* glassy 56SiO2·44ZrO2: ML-r²SCAN+rVV10 (remark: a learned potential made the glass) ρ 3.54 g cm⁻³
* glassy As23Se22S55: ML-r²SCAN+D3 (remark: a learned potential made the glass) energy of formation 0.03 eV per atom
* ZnTe/Al0.25Ga0.75Sb, (001) orientation, at the in-plane lattice constant of AlAs0.3125Sb0.6875: ML-HSE06 + spin-orbit coupling (remark: this method failed a lab check) conduction band offset Ec(second layer) − Ec(first layer) -0.37 eV
* Sr9Al2In13Si12Pt8 (Immm): ML-DFT-r2SCAN Drude plasma frequency 2.77 eV
* CrCuP2Se6 bilayer: ML-r²SCAN+rVV10 (remark: this method failed a lab check) work of separation 0.274 J m-2
* Bi8Nb4Ti (P63/mmc), (0001) surface plane: ML-DFT-r2SCAN E_surf 0.52 J m-2
* KNbO3/YSc0.5Lu0.5O3, (001) orientation, at the in-plane lattice constant of SrZrO3: an ML model of a dielectric-dependent hybrid + spin-orbit coupling (remark: this method failed a lab check) conduction band offset Ec(second layer) − Ec(first layer) 3.65 eV
* glassy 44.7ZnO·37.6TiO2·17.6Ta2O5: ML-DFT-r2SCAN (remark: a learned potential made the glass) static dielectric constant ε0 20.8
* InZr2SiN5 (Cm), Zr migration by the interstitial mechanism, charge: 3, path: the easiest: ML-HSE06 on a learned potential's paths migration energy barrier 1.62 eV
* ZrRu2 on Ga2AsSb(110): ML-DFT-r2SCAN interfacial energy γ 0.35 J m-2
* Ni3Si/CdTe(001) metal-semiconductor junction: ML-r²SCAN with HSE06 band edges (remark: this method failed a lab check) Ec − EF at the interface 0.46 eV
* Rb2Mo3O12Sn (P31c), (10-12) surface plane: ML-DFT-r2SCAN E_surf 0.42 J m-2